Machine-learning estimates

1. calcium gadolinium indium antimonide Ca6GdIn3Sb13 [Cmmm]: ML-r²SCAN d ln M/d ln V 0.00